Estimates, from a fitted model

Columns: ML-estimated fundamental gap [electron-volts]; ML-estimated Debye temperature [kelvins]
CsCl0.75Br0.25 (Fm-3m) is 7.6 145
HgIn4O4Se is 1.5 230
EuHgSe4Sn is 1.8 161
Cl6Cs2FeK is 2.2 172
Fe2Ge0.96Si0.04O4 is 2.4 479
Gd4Ge3O9Se3 is 2.9 314
Ba2Sb6.8Ta0.2HO14 is 2.7 227
Li4PbSe3 is 1.8 245
K2O11S2Te2 is 4.1 265
Zn2Ge0.25Sn0.75Se4 is 1.8 233
BDyO8Sb2 is 3.5 426
Sm2Zr1.92Sn0.08O7 is 4.8 510
Rb2ZnF4 (Pnma) is 7.7 264
Al0.98In0.02N is 5.8 918
Li0.85InAg0.15Se2 is 2.0 211
Cu2GeSe0.87S3.13Cd is 1.9 275